Values estimated by a neural network for possibly hypothetical materials (not calculations).

SnAl2Br8 [#12] by ML-r2SCAN+rVV10 => mean electron mass 1.20 electron masses
RuRhLaAs2 [#129] by ML-r²SCAN => shear modulus 67 GPa
Zn2Ni5(111) surface [#68] by ML-r²SCAN => work function 4.59 eV
amorphous Ge20Se66Te14 by ML-r2SCAN+D3 (remark: a learned potential made the glass) => formation energy -0.08 eV/atom
Sn2Cr2Si [#164], Va_Cr^0, Cr-rich by ML-r²SCAN => defect formation energy 0.82 eV
GaInSe3 [#169] by ML-HSE => predicted band gap 2.25 eV
YRh2(100)/InGaAs2(001) [zincblende (100)] by ML-r2SCAN+rVV10 with HSE06 band edges (remark: this method failed a lab check) => electron barrier 0.11 eV
C13H13O5SbW [P-1] by ML-r2SCAN+rVV10 => hole mass 10.8 m_e
MnCa2Ge2 [#12] by ML-r2SCAN+rVV10 => bulk modulus 57 GPa
bilayer TaBr2 by ML-r2SCAN+rVV10 (remark: this method failed a lab check) => work of separation 0.244 J/m²
Ga3Zr4(10-11) surface [#191] by ML-r²SCAN => work function 3.79 eV
CoSi2(111)/1L-h-BN junction by ML-r2SCAN+rVV10 => unrelaxed work of separation 0.29 J/m²
RbIn(PO4)(OH) [P43212] by ML-HSE => predicted band gap 5.37 eV
Al3CaSi6Sb4As4 [#9] by ML-r2SCAN+rVV10 => energy of formation -0.19 eV per atom
Er2Na2B2TeS10 [#14], sodium vacancy (Va_Na) diffusion, ion charge: 1, path: the easiest by ML-r2SCAN on a learned potential's paths => migration barrier 0.53 eV
Zn5La4P [#71] by ML-r²SCAN => predicted band gap 0.00 eV
Ru(0001)/1L-α-In2Se3 (octahedral In down) junction by ML-r2SCAN+rVV10 with HSE06 band edges (remark: this method failed a lab check) => electron barrier -0.34 eV
Na2Cu2B12O21 [P21/c] by ML-r2SCANh => energy of formation -2.44 eV per atom
interface between Ti5Si3 and β-Ga2O3(100) by ML-r²SCAN => interface energy -1.64 J/m²
a-SiO2/a-HfO2 heterostructure with a ternary oxide interlayer of 50 cation% Al and 50 cation% B by ML-r²SCAN (remark: a learned potential made the glass; this method failed a lab check; the HfO2 is largely crystalline) => threshold shift 0.027 V
Ta2VC2 [#15] by ML-r²SCAN => plasma frequency 3.99 eV
film of SrNbO3(010) on PmPo(100) by ML-r2SCAN+rVV10 (remark: this method failed a lab check) => work of separation 1.43 J/m²
PtSn2 on ZnSe(110) by ML-r2SCAN with HSE06 band edges (remark: this method failed a lab check) => electron barrier 1.06 eV
ZnPt4Y2Ge3 [#115] by ML-r²SCAN => predicted band gap 0.00 eV